## F4MnNi in P-1
ML-r2SCAN+U results
m_h: 9.7 m_e

## As2BaHfO8 in P-1
ML-HSE results
m_h: 5.0 m_e

## CuCa2CdF8 in C2/m
ML-r²SCAN results
m_h: 21.9 m_e

## Ba7Cl12F2 in P-6
ML-r2SCAN+rVV10 results
m_h: 7.1 m_e

## LiNiScSi in F-43m
ML-r²SCAN results
m_h: 0.48 m_e

## Y4HfGe3O14 in Imm2
ML-r²SCAN results
m_h: 2.55 m_e

## CaMg2O12Pb2SrW2 in C2/c
ML-r2SCAN+rVV10 results
m_h: 1.88 m_e

## C12H36Cl3AlO6Y6 in R-3
ML-r2SCAN+rVV10 results
m_h: 15.9 m_e

## CuGa2PS2 in I-4m2
ML-HSE06 with spin-orbit coupling where it matters, averaged at 300 K, over all directions results
average effective mass of holes with the HSE06 hybrid functional: 0.74 m_e

## Cl6Rb2TeTl in P-1
ML-r2SCAN+U+rVV10 results
m_h: 0.82 m_e

## RbSr2AsI2 in P63/mmc
ML-r²SCAN results
m_h: 2.53 m_e

## CaHgSe2 in P-4m2
ML-r2SCAN+rVV10, without spin-orbit coupling, averaged at 300 K, over all directions results
average hole effective mass: 1.23 m_e

## Cd14SnTe16 in I-42m
ML-r2SCAN+rVV10 results
m_h: 0.64 m_e

## As10Ba9Cr2S33 in C2/c
ML-r2SCAN+rVV10 results
m_h: 13.2 m_e

## O35STa12Y4 in P1
ML-r²SCAN results
m_h: 8.9 m_e

## BiFeMg6O12Y2 in P21
ML-r2SCAN+U results
m_h: 3.5 m_e

## BaGaO6ScSi in C2
ML-r²SCAN results
m_h: 4.2 m_e

## CdMg4Be3S8 in R3, carriers: holes
ML-HSE06 with spin-orbit coupling where it matters, averaged at 300 K, over all directions results
average effective mass of holes with the HSE06 hybrid functional: 1.41 m_e

## BaN4U2 in Fd-3m
ML-r²SCAN results
m_h: 14.0 m_e

## CsF7NO4Y3 in P1
ML-r²SCAN results
m_h: 12.8 m_e

## BaCuF5 in C2/m
ML-r²SCAN results
m_h: 6.3 m_e

## F9Mn2N3Na4Rb2Sn4 in Pc
ML-r2SCAN+rVV10 results
m_h: 2.08 m_e

## indium oxychloride (InOCl) in R-3m
ML-r2SCAN+rVV10 results
m_h: 2.58 m_e

## Tl2Cd(TeO3)2 in R-3m
ML-r²SCAN results
m_h: 2.29 m_e

## Nb3O9Pr in P21/c
ML-r²SCAN results
m_h: 5.2 m_e

## BaMg4S5 in I-4
ML-r2SCAN, averaged at 300 K, over all directions results
average hole effective mass: 1.82 m_e

## BeI6MnPb in P-31c
ML-r2SCAN+U+rVV10 results
m_h: 1.26 m_e

## Cs4Ni3MoH2Br17 in P-1
ML-r2SCAN+U+rVV10 results
m_h: 4.0 m_e

## CrCsF6 in C2/m
ML-r²SCAN results
m_h: 18.5 m_e

## Al2As2MgTe in Pmn21
ML-HSE06 with spin-orbit coupling where it matters, averaged at 300 K, over all directions results
average effective mass of holes with the HSE06 hybrid functional: 0.59 m_e

## CaBi2S4 in Cmcm
ML-r²SCAN results
m_h: 0.63 m_e

## La2GaSi2Ni2S6O5 in P21/c
ML-r2SCAN+U results
m_h: 5.1 m_e